Predictions of a model fitted to DFT for real and hypothetical materials.

According to ML-r²SCAN+rVV10, a-Zr0.59N0.41 (2.685 g/cm3) (remark: a learned potential made the glass) has a Young's modulus of 195 GPa.